Values estimated by a neural network for real and hypothetical materials.

Sb$_{6}$Te$_{2}$Se [No. 166] by ML-r2SCAN+rVV10 => formation energy -0.08 eV/atom